Calculated results with some random noise added

| formula | symmetry | case | functional | remark | result |
|---|---|---|---|---|---|
| baddeleyite-type HfO2 | - | scandium–scandium defect pair (ScHf–ScHf) | approximate HSE06 hybrid DFT | the host may rearrange around Sc_Hf–Sc_Hf(+1); the host may rearrange around Sc_Hf(+1) | Eb ((Sc_Hf–Sc_Hf)⁺¹ formed from Sc_Hf⁰ + Sc_Hf⁺¹, > 0 is attractive) 1.65 eV |
| Si-I | - | gold–antimony defect pair (AuSi–SbSi) | approximate HSE06 hybrid DFT | - | Eb ((Au_Si–Sb_Si)⁰ formed from Au_Si⁻¹ + Sb_Si⁺¹, > 0 is attractive) 0.27 eV |
| CuAu-I ordered InGaAs2 | - | silicon–vacancy defect pair (SiIn–VGa), compositionally ordered alloy | approximate HSE06 hybrid DFT | Si_In–v_Ga(0) may not be converged; Si_In–v_Ga can rearrange into a lower defect | acceptor ionization energy (−1/0) 0.98 eV |
| zircon (ZrSiO4) | - | aluminum–yttrium defect pair (AlSi–YZr) | approximate HSE06 hybrid DFT | - | Eb ((Al_Si–Y_Zr)⁻² formed from Al_Si⁻¹ + Y_Zr⁻¹, > 0 is attractive) -0.43 eV |
| InP | F-43m | La migration by the interstitial mechanism, zinc-blende, charge +3 | approximate r2SCAN meta-GGA | - | barrier to long-range migration in three dimensions 0.69 eV |
| monoclinic ZrO2 | - | fluorine–scandium defect pair (FO–ScZr) | approximate HSE06 hybrid DFT | - | Eb (neutral defects, > 0 is attractive) 5.18 eV |
| Ir | Fm-3m | Mg migration by the vacancy mechanism, fcc, on Ir's site, paired with a vacancy of Ir | approximate r2SCAN meta-GGA | - | barrier to long-range migration in three dimensions 2.62 eV |
| HfZrO4 | Pc | aluminum–lanthanum defect pair (AlZr–LaZr), compositionally ordered alloy | approximate HSE06 hybrid DFT | - | Eb ((Al_Zr–La_Zr)⁻² formed from Al_Zr⁻¹ + La_Zr⁻¹, > 0 is attractive) 0.19 eV |
| zinc-blende SiC | - | carbon–oxygen defect pair (CSi–OC) | approximate HSE06 hybrid DFT | at or just beyond a band edge in HSE06 | ε(0/+1) − Ev 2.01 eV |
| α-SnO | P4/nmm | In on Sn's site next to N on O's site | approximate HSE06 hybrid DFT | - | acceptor ionization energy (−1/0) 0.08 eV |
| fluorite-type CaF2 | - | Ga_i migration, +3 charge state | approximate r2SCAN meta-GGA | r2SCAN's barrier changed by -0.60 eV from the smaller supercell to the larger, so it may not be converged in the cell's size | barrier to long-range migration in three dimensions 1.8 eV |
| beta-Si3N4 | - | hafnium–magnesium defect pair (HfSi–MgSi) | approximate HSE06 hybrid DFT | - | Eb ((Hf_Si–Mg_Si)⁻¹ formed from Hf_Si⁰ + Mg_Si⁻¹, > 0 is attractive) 0.19 eV |
| InGaZnO4 | P2/m | zinc–vacancy defect pair (ZnGa–VIn), compositionally ordered alloy | approximate HSE06 hybrid DFT | the host may rearrange around Zn_Ga–v_In(-1); Zn_Ga–v_In can rearrange into a lower defect; the host may rearrange around v_In(0) | Eb ((Zn_Ga–V_In)⁻¹ formed from Zn_Ga⁻¹ + V_In⁰, > 0 is attractive) 0.35 eV |
| diamond-cubic Ge | Fd-3m | aluminum–carbon defect pair (AlGe–CGe) | approximate HSE06 hybrid DFT | - | Eb (neutral defects, > 0 is attractive) 1.25 eV |
| wurtzite ZnO | - | diffusion of the Sc_Zn-V_Zn complex, -1 charge state | approximate r2SCAN meta-GGA | - | migration barrier in the (0 0 1) plane 1.18 eV |
| periclase (MgO) | - | magnesium–oxygen divacancy (VMg–VO) | approximate HSE06 hybrid DFT | - | Eb (neutral defects, > 0 is attractive) 7.18 eV |
| BN | F-43m | C on B's site next to a vacancy of N | approximate HSE06 hybrid DFT | C_B–v_N can rearrange into a lower defect | ε(+1/+2) − Ev 2.32 eV |
| quartz (SiO2) | P3221 | magnesium–sodium defect pair (Mg_Si–Na_i) | approximate HSE06 hybrid DFT | - | Eb ((Mg_Si–Na_i)⁻¹ formed from Mg_Si⁻² + Na_i⁺¹, > 0 is attractive) 2.23 eV |
| hexagonal La2O3 | - | germanium–nitrogen defect pair (GeLa–NO) | approximate HSE06 hybrid DFT | - | ε(+2/+3) − Ev 1.87 eV |
| zircon-type HfSiO4 | - | diffusion of the F_O-V_O complex, +3 charge state | approximate r2SCAN meta-GGA | The guest and the vacancy have formal charges of one sign, so they may repel, and be kept together only by the definition; The r2SCAN search in 324 sites also met a path whose top is at only about 1.7 eV | barrier to long-range migration in three dimensions 2.57 eV |
| α-Al2O3 | R-3c | Mg on Al's site next to interstitial H | approximate HSE06 hybrid DFT | - | Eb ((Mg_Al–H_i)⁰ formed from Mg_Al⁻¹ + H_i⁺¹, > 0 is attractive) 1.19 eV |
| monoclinic Ga2O3 | - | hafnium–nitrogen defect pair (HfGa–NO) | approximate HSE06 hybrid DFT | - | Eb ((Hf_Ga–N_O)⁺² formed from Hf_Ga⁺¹ + N_O⁺¹, > 0 is attractive) -0.52 eV |
| rutile GeO2 | - | gallium–silicon defect pair (GaGe–SiGe) | approximate HSE06 hybrid DFT | - | acceptor ionization energy (−1/0) 0.31 eV |
| anatase TiO2 | I41/amd | Y on Ti's site next to Y on Ti's site | approximate HSE06 hybrid DFT | - | Eb ((Y_Ti–Y_Ti)⁻¹ formed from Y_Ti⁻¹ + Y_Ti⁰, > 0 is attractive) 0.37 eV |